AgRuO3 in R-3c by ML-r2SCAN0 => static dielectric constant 43.6
monoclinic Cl5 K1 Mn1 Sn1 in C2/c by ML-r2SCAN+U+rVV10 and HSE06 => static dielectric constant 12.5